Estimated by a model fitted to DFT

Crystal, Method, Remark, Work of separation [J m⁻²]
Im-3m Na(110) on P63/mmc MnSb(10-10), ML-estimated r2SCAN+rVV10, -, 1.3
F-43m GaP(110) on I41/a CaWO4(001), ML-estimated r2SCAN+rVV10, -, 0.6
HfB2(10-11) with a Pm(0001) overlayer, ML-estimated r2SCAN+rVV10, -, 3
ScBO3(10-14) with an Y2C(10-14) overlayer, ML-estimated r2SCAN+rVV10, this method failed a lab check: work of separation, 1.4
PdHg(110) with a CoSi2(110) overlayer, ML-estimated r2SCAN+rVV10, -, 2.6
YbSi2(10-11) with a MoB2(10-14) overlayer, ML-estimated r2SCAN+rVV10, -, 2.6
I4/mcm Mo5Si3(100) on Im-3m Nb(100), ML-estimated r2SCAN+rVV10, -, 4.6
tetragonal BaTiO3(110) with a ZrTe3(001) overlayer, ML-estimated r2SCAN+rVV10, this method failed a lab check: work of separation, 0.5
NbC(100) with an YCo5(10-10) overlayer, ML-estimated r2SCAN+rVV10, -, 3.3
Pm-3m HoMg(100) on F-43m ScPtSb(110), ML-estimated r2SCAN+rVV10, this method failed a lab check: work of separation, 2.4
NiB(111) with a Ti3InN(110) overlayer, ML-estimated r2SCAN+rVV10, -, 4.4
BeS(110) with a PbS(110) overlayer, ML-estimated r2SCAN+rVV10, -, 0.4
V2C(010) with a Sb2Te(0001) overlayer, ML-estimated r2SCAN+rVV10, -, 2.1
Na(110)/TiSi(110) (FeB type) interface, ML-estimated r2SCAN+rVV10, "this method has passed no lab check, and failed one on pairs that react", 1
Cd(0001)/Si-ended RuSi(111) (caesium chloride type) interface, ML-estimated r2SCAN+rVV10, "this method has passed no lab check, and failed one on pairs that react", 1.4
Pt(110) with a ZrW2(110) overlayer, ML-estimated r2SCAN+rVV10, -, 6.9